# Values estimated by a neural network for possibly hypothetical materials (not first-principles results)

With ML-r2SCAN+rVV10, we obtain for a film of Cu₃TaS₄ (110) on MgB₂ (101̄1) (remark: this method failed a lab check) an interface separation energy of 1.26 J/m².